Values estimated by a neural network.

magnesium orthotellurate (R3) was studied in ML-r²SCAN+U, where its phonon zero-point energy EZP equals 77 meV per atom.
Within ML-r²SCAN+rVV10, Sn₂In₅Ge₃S₅ (P2₁/c) is found to have a phonon zero-point energy EZP of 28 meV per atom.
Within ML-r²SCAN, Si2Mo4Pd (P2) is found to have a phonon zero-point energy EZP of 42 meV per atom.
Cu₅Mn₃ (Cmmm) was studied in ML-r²SCAN, where its phonon zero-point energy EZP equals 31 meV per atom.
Li3GaGeSe5 (Cc) was studied in ML-r²SCAN+rVV10, where its phonon zero-point energy EZP equals 36 meV per atom.
IrNi₃ (Pnma) was studied in ML-r²SCAN, where its phonon zero-point energy EZP equals 35 meV per atom.
MgIn2Cl8 (C2/c) was studied in ML-r²SCAN+rVV10, where its phonon zero-point energy EZP equals 31 meV per atom.
AgSbP2S6 (P1) was studied in ML-r²SCAN+rVV10, where its phonon zero-point energy EZP equals 44 meV per atom.
ZnB₂SiO₆ (C2/c) was studied in ML-r²SCAN, where its phonon zero-point energy EZP equals 110 meV per atom.
Sn₃NiS₆ (R3̄) was studied in ML-r²SCAN, where its phonon zero-point energy EZP equals 35 meV per atom.
Mn₂CuSrO₅ (P2₁/c) was studied in ML-r²SCAN+U, where its phonon zero-point energy EZP equals 63 meV per atom.
W₃Cu₂O₈ (P1̄) was studied in ML-r²SCAN+U, where its phonon zero-point energy EZP equals 66 meV per atom.